These calculated values have been blurred a little, so none is exact.

In this work, the binding energy for n-type limit, E<sub>F</sub> = E<sub>c</sub> (positive if bound) for the fluorine–carbon complex (F<sub>i</sub>–C<sub>Ge</sub>) in germanium-I at the approximate HSE06 hybrid DFT level is about 0.4 eV.
The short answer is that the approximate PBE0 donor level (+/0) above E<sub>v</sub> for titanium replacing aluminum (TiAl) in w-aluminum nitride is about 4.10 eV.
For the work per unit area to separate the interface into two free surfaces for F-43m BeS(111)B on P63/mmc WSe2(0001), the approximate r²SCAN+rVV10 value is about 0.57 J/m².
In the approximate r²SCAN+rVV10 with HSE06 band edges description of a bilayer with HfSeS on top of MoTe<sub>2</sub> (remark: this method failed a lab check: barrier for holes), the VBO (MoTe<sub>2</sub> relative to HfSeS) is 1.14 eV.
Turning to substitutional Bi on Ge or Si sites at the Si<sub>0.75</sub>Ge<sub>0.25</sub>/Si(110) interface (1.19 x 10^14 cm^-2) (remark: the alloy is an ordered stand-in), the approximate r2SCAN meta-GGA dopant energy on the Si sublattice deep inside Si<sub>0.75</sub>Ge<sub>0.25</sub>, relative to the primary interface site amounts to about -0.01 eV.
If you need the VBO (In<sub>0.1875</sub>Al<sub>0.8125</sub>P relative to Al<sub>0.875</sub>Ga<sub>0.125</sub>As) for an In<sub>0.1875</sub>Al<sub>0.8125</sub>P/Al<sub>0.875</sub>Ga<sub>0.125</sub>As heterostructure, pseudomorphic on GaAs(001), approximate HSE06 + SOC gives -0.34 eV.
The approximate r2SCAN meta-GGA data give the lowest site segregation energy ΔE<sub>seg</sub> for the Re impurity in Au at T = 400 K as about -0.06 eV.
For cubic YSb(100) deposited on hexagonal SrCuAs(10-10) (remark: this method failed a lab check: work of separation), the approximate r²SCAN+rVV10 work per unit area to separate the interface into two free surfaces is 1.0 J/m².
Based on approximate HSE06 hybrid DFT, the metastable double acceptor level (-/2-) below E<sub>c</sub> for Lu on Hf's site next to interstitial Cu in monoclinic HfO2 (P21/c) is estimated at 0.68 eV.
The approximate HSE06 hybrid DFT migration barrier in all three dimensions for N<sub>i</sub> diffusion in zircon-type ZrSiO<sub>4</sub> (-3 charge state) is about 2.06 eV.
Going by approximate HSE06 hybrid DFT, the binding energy for neutral pair from neutral constituents (positive if bound) for the divacancy (VSi–VSi) in diamond cubic silicon should be 2.69 eV.
